Machine-learning estimates, not calculations

When the nickel disilicide (110)/potassium selenide (110) interface is calculated with ML-r2SCAN+rVV10 (remark: this method failed a lab check: work of separation), the work of separation is 0.66 J/m².

We ran ML-r2SCAN+rVV10 on the neodymium scandate (100)/sodium selenide (110) interface and found that its work of separation is 0.84 J/m².

When the lithium(110)/4H-type silicon carbide (11−20) interface is calculated with ML-r2SCAN+rVV10 (remark: this method failed its lab check), the work of separation is 2.43 J/m².

We ran ML-r2SCAN+rVV10 on the AlTi4N3(0001)/YCuS2(100) interface (remark: this method failed a lab check: work of separation) and found that its work of separation is 2.14 J/m².

When the TiGa3(101)/Nb5N6(10-12) interface is calculated with ML-r2SCAN+rVV10, the work of separation is 2.87 J/m².

When the Ir3Si(110)/titanium(0001) interface is calculated with ML-r2SCAN+rVV10, the work of separation is 6.7 J/m².

When the NbPd3(001)/Bi2TeO5(100) interface is calculated with ML-r2SCAN+rVV10 (remark: this method failed a lab check: work of separation), the work of separation is 2.38 J/m².

When the zirconium nitride (100)/Pt5Se4(001) interface is calculated with ML-r2SCAN+rVV10, the work of separation is 2.04 J/m².

When the platinum(100)/trinickel phosphide (110) interface is calculated with ML-r2SCAN+rVV10, the work of separation is 3.55 J/m².

When Ca(111) on Li3PO4(010) (lithiophosphate structure) is calculated with ML-r2SCAN+rVV10 (remark: this method failed a lab check: a work of adhesion's change between two substrates), the work of separation is 0.59 J/m².

When the antimony trisulfide (101)/calcium cyanamide (01-12) interface is calculated with ML-r2SCAN+rVV10, the work of separation is 0.36 J/m².

We ran ML-r2SCAN+rVV10 on the YPd3(111)/Hf2Te(100) interface and found that its work of separation is 2.36 J/m².